Crystal	Space group	Method	Maximum energy harvesting figure of merit [GPa]
tetragonal AlBiO2S	P4mm	ML-r2SCAN meta-GGA	8.77